Q: What does ML-r²SCAN give for As2 La1 Zn2 in P-3m1, #164?
A: The formation enthalpy is -0.81 eV/atom.

Task: estimate the ML-r²SCAN result for La2MgAg in P4/mmm.
Answer: formation enthalpy -0.17 eV/atom

Task: estimate the ML-r²SCAN result for LiClO4 in Pnma.
Answer: formation enthalpy -0.66 eV/atom

Q: What does ML-r²SCAN give for La2 S1 Sn1 in P4/mmm, #123?
A: The formation enthalpy is -1.61 eV/atom.

Task: estimate the ML-r²SCAN result for In1 O4 Re1 in P-1, #2.
Answer: formation enthalpy -1.66 eV/atom

Q: What does ML-r²SCAN give for Ga2 Pt4 Ta1 Zr1 in P6/mmm, #191?
A: The formation enthalpy is -0.86 eV/atom.

Q: What does ML-r²SCAN give for Ag2 Ga1 Sr5 in I4/mcm, #140?
A: The formation enthalpy is -0.26 eV/atom.

Q: What does ML-r²SCAN give for Au12 Ba2 Pd5 in R-3m, #166?
A: The formation enthalpy is -0.36 eV/atom.

Q: What does ML-r²SCAN give for Ag2 Ca1 O5 Y2 in Pmc21, #26?
A: The formation enthalpy is -2.59 eV/atom.

Q: What does ML-GGA-PBEsol give for C3 Nb2 Tc2 in C2/m, #12?
A: The formation enthalpy is -0.30 eV/atom.

Task: estimate the ML-r2SCAN+rVV10 result for Y2PdSb4 in P4/nmm.
Answer: formation enthalpy -0.90 eV/atom

Q: What does ML-r²SCAN give for Cu1 Ir3 Sr3 in C2/m, #12?
A: The formation enthalpy is -0.24 eV/atom.